Calculated results with some random noise added

At the approximate HSE06 level, Si replacing a Hf atom next to a vacant Hf site in o-HfO2 [Pca21] (remark: the host may rearrange around Si_Hf–v_Hf(0); v_Hf(0) can rearrange into a lower defect; the host may rearrange around v_Hf(0); v_Hf can rearrange into a lower defect) shows a binding energy of the pair in charge state 0 of 1.25 eV.